Surrogate-model predictions

## I4/mmm Dy2O2Te(101) on P-3m1 La2O3(0001)
ML-estimated r2SCAN+rVV10 results
work of separation: 1.07 J/m²

## P63/mmc Mo2GaC(0001) on Im-3m Ta(110)
ML-estimated r2SCAN+rVV10 results
work of separation: 5.95 J/m²

## P63/mmc Ti2GaN(10-11) on Pmmn CrSBr(001)
ML-estimated r2SCAN+rVV10 results
remark: this method failed a lab check: work of separation
work of separation: 0.43 J/m²

## Fm-3m KBr(100) on P42/nmc ZrO2(001)
ML-estimated r2SCAN+rVV10 results
work of separation: 0.28 J/m²